Estimated by a model fitted to DFT

Task: estimate the ML-predicted DFT-HSE06 result for Sr_Hf-Na_Hf in HfZrO₄ (space group Pc) (chemically ordered alloy) (remark: shallow levels aren't counted).
Answer: charge-state transition level (-3/-5) referenced to the VBM 2.11 eV

Q: What does ML-estimated DFT-HSE06 give for Fe_Al-C_Al in w-AlN (remark: shallow levels aren't counted)?
A: The charge-state transition level (-2/-3) referenced to the VBM is 5.34 eV.

Task: estimate the surrogate DFT-HSE06 result for Oᵢ-S_O in baddeleyite (ZrO₂) (remark: shallow levels aren't counted).
Answer: charge-state transition level (+2/0) referenced to the VBM 2.54 eV

Task: estimate the ML-DFT-HSE06 result for Cuᵢ-Fe_Zn in zinc-blende ZnS (remark: shallow levels aren't counted).
Answer: charge-state transition level (+2/+1) referenced to the VBM 0.26 eV

Q: What does estimated DFT-HSE06 give for P on N's site next to W on Ga's site in wurtzite GaN (space group P63mc) (remark: shallow levels aren't counted)?
A: The charge-state transition level (+2/+1) referenced to the VBM is 1.8 eV.

Q: What does ML-DFT-HSE06 give for Feᵢ-Hf_Si in α-quartz SiO₂ (space group P3₂21) (remark: shallow levels aren't counted)?
A: The charge-state transition level (+2/+1) referenced to the VBM is 1.52 eV.

Task: estimate the surrogate DFT-HSE06 result for P_Ti-F_O in rutile TiO₂ (remark: shallow levels aren't counted).
Answer: charge-state transition level (0/-1) referenced to the VBM 3.19 eV

Q: What does surrogate DFT-HSE06 give for S_O-As_O in cubic Y₂O₃ (remark: shallow levels aren't counted)?
A: The charge-state transition level (+2/+1) referenced to the VBM is 2.16 eV.